# Machine-learning estimates for real and hypothetical materials

With ML-r2SCAN+rVV10 with HSE06 band edges, we obtain for the Mg_Cs defect in ScCsTe2 (space group R-3m) (remark: further charges may be stable) a transition level above valence band (+1/0) of 1.19 eV.

Calculations on the O_i defect in MgTi2O2(SbO4)2 (space group P21/c) with ML-HSE06 (remark: further charges may be stable) yield a transition level above valence band (+1/0) of 1.56 eV.

With ML-r2SCAN+rVV10, we obtain for Sr2CaSbO6 (space group C2/m) a shear modulus of 43.6 GPa.

Calculations on HfTiAs4 (space group Pnnm) with ML-r²SCAN yield a plasma frequency of 1.75 eV.

With ML-r²SCAN, we obtain for SrSnGeO5 (space group P-1) (temperature: 300) a mean lattice thermal conductivity with one isotope of each element at 300 K by the Boltzmann equation in r2SCAN of 3.8 W/(m K).

Calculations on CdTe(110) on BPO4(100) with ML-r2SCAN+rVV10 (remark: this method failed a lab check) yield a work of separation of 0.21 J/m².

Calculations on BiInO3 (space group Pnma) with ML-r²SCAN yield a mean linear thermal expansion at 300 K of 8.5 ppm/K.

With ML-r2SCAN+rVV10, we obtain for Sc6Sb5P (space group P1) a predicted band gap of 0.00 eV.

Calculations on K4Al2BiAuF12 (space group P-1) with ML-r²SCAN yield a hole mass of 7.0 m_e.

Calculations on ZrRu7O16 (space group Immm) with ML-GW (G₀W₀@HSE06) yield a predicted band gap of 0.88 eV.

Calculations on AuGa on InP(001) with ML-r²SCAN yield an interface energy of 0.59 J/m².

Calculations on In0.5625Ga0.4375As0.8125Sb0.1875/Al0.75Ga0.25As0.3125Sb0.6875 on InP(001) with ML-HSE06+SOC (remark: this method failed a lab check) yield a hole barrier from the first layer into the second of -0.01 eV.

Calculations on GaAs0.8125P0.1875/In0.25Ga0.75As0.3125P0.6875 on Al0.125Ga0.875As(001) with ML-HSE06+SOC (remark: this method failed a lab check) yield an electron barrier from the first layer into the second of 0.05 eV.

With ML-HSE06, we obtain for ZnCd2H6O6 (space group Cm) an electronic permittivity of 2.96.

Calculations on Ir2O(BO3)2 (space group Cm) with ML-HSE06 yield a predicted band gap of 0.30 eV.

With ML-r2SCAN with HSE06's shift, we obtain for a-As4Se8S88 (remark: a learned potential made the glass; this method failed a lab check) a predicted Tauc gap of 2.33 eV.